Estimated by a model fitted to DFT

| crystal | symmetry | case | functional | E_bind (In_Hf^- + Sr_Hf^2- -> (In_Hf–Sr_Hf)^3-, energy cost of separating the pair) [eV] |
|---|---|---|---|---|
| HfO2 (hafnium dioxide) | #29 | Sr-In pair (SrHf–InHf) | ML-estimated HSE06 | -0.25 |